formula	functional	remark	work of separation [J/m²]
N-terminated Ta₂N(112̄1) covered by La(111)	ML-r²SCAN+rVV10	this method failed a lab check	2.7